Properties predicted by machine learning for real and hypothetical materials (not first-principles results):

Q: What does ML-r2SCAN meta-GGA give for Sr4Al3H18Ir (space group Cmcm)?
A: The ρ is 3.60 g cm⁻³.